Properties predicted by machine learning for known or invented materials (not simulated directly)

When Ba3Lu4In6P12O50 [P4/nmm] is calculated with ML-HSE, the R (below Eg) is 0.0641. When V4SnC2As [P-6m2] is calculated with ML-r²SCAN, the longitudinal sound velocity vL is 6.61 km/s. When Mg₄O₆Pb [R3̄c] (at a temperature of 300 K) is calculated with ML-r²SCAN, the Γ_4ph as a percentage of Γ_total for heat-carrying phonons is 9.9. We ran ML-r²SCAN on Rb2SiP2 [Ibam] and found that its estimated Eg^dir is 1.89 eV.